# ML estimates (not first-principles results)

- single-layer MoS2 in contact with Nb(100): ML-r2SCAN+rVV10 work of separation without relaxation 3.2 J/m²